Rough figures, taken from calculations and perturbed at random

anatase TiO2 (I41/amd), vacancy-assisted diffusion of substitutional Mg on Ti sites, -6 charge state | approximate r2SCAN meta-GGA (remark: The guest and the vacancy have formal charges of one sign, so they may repel, and be kept together only by the definition) | energy barrier for migration along [0 1 0] 1.76 eV
HfO2 (Pca21), C on O's site next to Mg on Hf's site | approximate HSE06 hybrid DFT | binding energy for C_O (q = +3) + Mg_Hf (q = -2) -> (C_O-Mg_Hf) (q = +1) (energy cost of separating the pair) 2.31 eV
CuAu-I ordered InGaAs2 (P-4m2), Zn substitutional on Ga adjacent to a Ga vacancy, ordered alloy phase | approximate HSE06 hybrid DFT (remark: Zn_Ga–v_Ga(-1) can rearrange into a lower defect; Zn_Ga–v_Ga(-2) is lower with its parts further apart; the host may rearrange around Zn_Ga–v_Ga(-2); Zn_Ga–v_Ga can rearrange into a lower defect) | (2−/1−) level relative to the valence band maximum 0.53 eV
HfZrO4 (Pc), Ga substitutional on Hf adjacent to a N substitutional on O, ordered alloy phase | approximate HSE06 hybrid DFT (remark: Ga_Hf–N_O(+6) may not be converged; Ga_Hf–N_O(+4) has rearranged away from the named sites) | (4+/6+) level relative to the valence band maximum 0.48 eV
wurtzite ZnO (P63mc), Cu substitutional on Zn adjacent to a S substitutional on O | approximate HSE06 hybrid DFT (remark: Cu_Zn–S_O can rearrange into a lower defect) | binding energy for Cu_Zn (q = +1) + S_O (q = 0) -> (Cu_Zn-S_O) (q = +1) (energy cost of separating the pair) 0.6 eV
zinc-blende GaAs (F-43m), Mg substitutional on Ga adjacent to a Zn substitutional on Ga | approximate HSE06 hybrid DFT (remark: Mg_Ga–Zn_Ga(-1) may not be converged) | (2−/1−) level's depth below the conduction band minimum 1.23 eV
MgO (Fm-3m), F on O's site next to F on O's site | approximate HSE06 hybrid DFT | binding energy for F_O (q = +1) + F_O (q = +1) -> (F_O-F_O) (q = +2) (energy cost of separating the pair) -0.25 eV
β-Si3N4 (P63/m), Ti on Si's site next to a vacancy of N | approximate HSE06 hybrid DFT | (3−/2−) level relative to the valence band maximum 6.17 eV